{"formula": "orthorhombic LaYO3", "sg": "Pnma", "xc": "ML-DFT (r2SCAN)", "electron mass parallel to the c-axis [m_e]": 5}
{"formula": "triclinic LiNb3Cd5P3O20F", "sg": "P-1", "xc": "ML-DFT (r2SCAN)", "electron mass parallel to the c-axis [m_e]": 3}
{"formula": "triclinic KLaHfO4", "sg": "P-1", "xc": "ML-DFT (r2SCAN)", "electron mass parallel to the c-axis [m_e]": 0.9}
{"formula": "Pb2WF8", "sg": "C2/m", "xc": "ML-r2SCAN+U", "electron mass parallel to the c-axis [m_e]": 11}
{"formula": "rhombohedral Ni2FeRh3O8", "sg": "R-3m", "xc": "ML-r2SCAN+U", "electron mass parallel to the c-axis [m_e]": 13}
{"formula": "tetragonal CuAlSnTe4", "sg": "I-4", "xc": "ML-r2SCAN+rVV10", "electron mass parallel to the c-axis [m_e]": 0.4}
{"formula": "Cs3MnCd2H2Br11", "sg": "Amm2", "xc": "ML-r2SCAN+rVV10", "electron mass parallel to the c-axis [m_e]": 1.2}
{"formula": "tetragonal Rb2TcI2Cl4", "sg": "I4/mmm", "xc": "ML-r2SCAN+rVV10", "electron mass parallel to the c-axis [m_e]": 3}
{"formula": "Ga2Sn2MoPb2O12", "sg": "Cmmm", "xc": "ML-DFT (r2SCAN)", "electron mass parallel to the c-axis [m_e]": 1.8}
{"formula": "triclinic Ca2PaSb2TeO12", "sg": "P-1", "xc": "ML-DFT (r2SCAN)", "electron mass parallel to the c-axis [m_e]": 3}
{"formula": "rhombohedral SrTc2Br2", "sg": "R-3m", "xc": "ML-r2SCAN+rVV10", "electron mass parallel to the c-axis [m_e]": 5}
{"formula": "rhombohedral FeBS3", "sg": "R-3c", "xc": "ML-r2SCAN+U", "electron mass parallel to the c-axis [m_e]": 5}
{"formula": "trigonal LaCeGeI2", "sg": "P3m1", "xc": "ML-r2SCAN+rVV10", "electron mass parallel to the c-axis [m_e]": 1.6}
{"formula": "trigonal Sr2Lu2O5", "sg": "P-3m1", "xc": "ML-DFT (r2SCAN)", "electron mass parallel to the c-axis [m_e]": 0.5}
{"formula": "tetragonal FrMg4As2P", "sg": "P4/mmm", "xc": "ML-r2SCAN+rVV10", "electron mass parallel to the c-axis [m_e]": 0.4}
{"formula": "triclinic C6H10N4O", "sg": "P-1", "xc": "ML-r2SCAN+rVV10", "electron mass parallel to the c-axis [m_e]": 4}